Estimates for ideal, clean interfaces

ML-predicted r²SCAN+rVV10 gives InBi(102) with a TiGa3(112) overlayer a separation work of 1.1 J/m2. ML-predicted r²SCAN+rVV10 gives FeSi(100) with a VP(10-10) overlayer (remark: this method failed a lab check: work of separation) a separation work of 3.2 J/m2. ML-predicted r²SCAN+rVV10 gives LaH2(111) with a Pt(111) overlayer a separation work of 3.7 J/m2. ML-predicted r²SCAN+rVV10 predicts that In2Si2O7(110) with a MoP(10-10) overlayer (remark: this method failed a lab check: work of separation) has a separation work of 0.8 J/m2. ML-predicted r²SCAN+rVV10 predicts that SrGa2Te4(010) with a WSi2(001) overlayer (remark: this method failed a lab check: work of separation) has a separation work of 0.7 J/m2. ML-predicted r²SCAN+rVV10 predicts that P6422 TaSi2(10-10) on Pm-3m ThRh3(110) has a separation work of 5.3 J/m2. ML-predicted r²SCAN+rVV10 predicts that Co2FeAl(111) with a ScTe(10-13) overlayer has a separation work of 3.3 J/m2. ML-predicted r²SCAN+rVV10 gives TiB2(10-11) with a NbIr(110) overlayer a separation work of 5 J/m2. ML-predicted r²SCAN+rVV10 gives FePd(101) with a LaS(100) overlayer a separation work of 2 J/m2. ML-predicted r²SCAN+rVV10 predicts that Pd(111) on YSi(010) (CrB structure) (remark: this method has passed no lab check, and failed one on pairs that react) has an ideal work of separation (W_sep) of 3.6 J/m2. ML-predicted r²SCAN+rVV10 predicts that P63/mmc Re(10-10) on P-3m1 Hf2N2S(0001) (remark: this method failed a lab check: work of separation) has a separation work of 2.9 J/m2. ML-predicted r²SCAN+rVV10 predicts that Pmc21 AlInN2(010) [wurtzite (10-10)] on Fm-3m SrO(100) has a separation work of 0.9 J/m2. ML-predicted r²SCAN+rVV10 predicts that Fm-3m Ir2P(110) on P-3m1 La2O2Se(0001) (remark: this method failed a lab check: work of separation) has a separation work of 1.1 J/m2. ML-predicted r²SCAN+rVV10 predicts that P4/mbm Hf3Si2(100) on P-3m1 CaMg2N2(10-11) (remark: this method failed a lab check: work of separation) has a separation work of 2.3 J/m2. ML-predicted r²SCAN+rVV10 gives CoSi2(110) with a LaRh2(110) overlayer a separation work of 3.9 J/m2. ML-predicted r²SCAN+rVV10 predicts that the NaTaO3(001)/Ru(0001) interface (remark: this method failed a lab check: a work of adhesion's change between two substrates) has an ideal work of separation (W_sep) of 1.3 J/m2.